Machine-learning estimates, not calculations

Mo (110)/RbSmSe2 (10-11)
functional: estimated r2SCAN+rVV10
remark: this method failed a lab check: work of separation
separation work: 1.2 J m-2

CoSi2 (111)/Hf2Ge (101)
functional: estimated r2SCAN+rVV10
separation work: 3.34 J m-2

RuB2 (110)/Ge (111)
functional: estimated r2SCAN+rVV10
remark: this method failed a lab check: work of separation
separation work: 2.2 J m-2

TlAgTe (001)/Sb2Te3 (0001)
functional: estimated r2SCAN+rVV10
separation work: 0.25 J m-2

SiTe2 (01-11)/Ag3Sn (001)
functional: estimated r2SCAN+rVV10
separation work: 0.72 J m-2

CuAu3 (110)/Ag3PS4 (100)
functional: estimated r2SCAN+rVV10
remark: this method failed a lab check: work of separation
separation work: 1.23 J m-2

Ba3As2O8 (01-12)/SnO2 (100)
functional: estimated r2SCAN+rVV10
separation work: 1.15 J m-2

Nb2B3 (010)/cubic C (110)
functional: estimated r2SCAN+rVV10
remark: this method failed a lab check: work of separation
separation work: 4.93 J m-2